Estimates only: a machine-learned model predicted what each named method would give, and no value below is a calculation or measurement. Some random noise has been added.

For the first-neighbour pair formed by a single Ca atom replacing Si and Co on the Si sublattice in SiGe (F-43m), the pair binding strength (energy by which the neutral pair lies below its separate neutral constituents) expected from ML-predicted HSE06 is 0.9 eV.
Method: ML-predicted r2SCAN; property: segregation energy (dopant energy at the best interface site minus that inside the semiconductor); structure: LaH2 on Si(111) with substitutional N at the interface (remark: an idealized interface); value: -0.94 eV.
The short answer is that the ML-predicted HSE06 binding energy (cost of moving the two defects far apart, all species neutral) for a defect pair in SiGe, ordered as zinc blende (the real alloy is random) with an extra Li atom between lattice sites next to interstitial O is about 0.7 eV.
The ML-predicted HSE06 value of the pairwise binding energy for an interstitial Nb atom with Pd at a site normally held by Hf as its nearest neighbour in polar orthorhombic HfO2 (remark: all defects neutral) is about 8.4 eV.
In the ML-predicted HSE06 description of the H interstitial next to a single W interstitial in rutile SnO2, the binding energy (neutral pair relative to its separate neutral parts, positive if bound) is -0.02 eV.
If you need the interface segregation energy (lowest-energy interface site minus semiconductor bulk site) for Be at a site normally held by Si at the interface of Si(001) with an overlayer of PtSn2 (relaxed from COD 1539835) (remark: an idealized interface), ML-predicted r2SCAN gives about -2.3 eV.
The short answer is that the ML-predicted r2SCAN impurity-modified work of separation for the Au(001)/spinel-type MgGa2O4(001) interface after the addition of Ti impurities at 4.3e14 cm⁻² (remark: not checked against measurements) is about 2.0 J/m2.
Turning to the nearest-neighbour pair of the Ta interstitial and a single Fe atom replacing Zn in ZnSe (F-43m), the ML-predicted HSE06 neutral complex binding energy amounts to 3.2 eV.
For a system consisting of the first-neighbour pair formed by a vacant Y site and one Sc atom in place of a host Y atom in bixbyite Y2O3, the ML-predicted HSE06 neutral binding energy (referenced to the two isolated neutral defects, positive if pairing is favoured) is -0.33 eV.
The table lists the ML-predicted r2SCAN+rVV10 relaxed separation work for the Bi(0001)/ZnO(10-10) (wurtzite structure) stack with F at a dose of 4.5e14 cm^-2 between the layers (remark: this method failed a lab check: a work of adhesion's change between two substrates) as about 1.1 J/m2.
